Surrogate-model predictions for possibly hypothetical materials

ML-PBEsol+SOC run on CaAg₄Cd₂ in R-3 finished: electron-phonon resistivity at 300 K = 12.6 μΩ cm
ML-r2SCAN run on GdDyTaBrO₅ in P4/nmm finished: shear modulus = 41.9 GPa